WSeS (P-6m2) was studied in ML-r2SCAN+rVV10 and r2SCAN, where its strongest infrared line equals 283 cm-1.